formula	symmetry	case	theory	IP [eV]
Cu₂BeSiS₄	Pmn2₁	(010) surface plane, from the bulk band edges	ML-r2SCAN	5.06
calcium zirconium sulfide (Ca₂ZrS₄)	Pbam	(120) surface plane, from the bulk band edges	ML-r2SCAN	5.32
nickel scandium oxide (NiSc₂O₄)	Cmc2₁	(130) surface plane, from the bulk band edges	ML-r²SCAN+U	5.00
lead vanadium oxide (PbVO₃)	I4/m	(001) surface plane, from the bulk band edges	ML-r²SCAN+U	4.87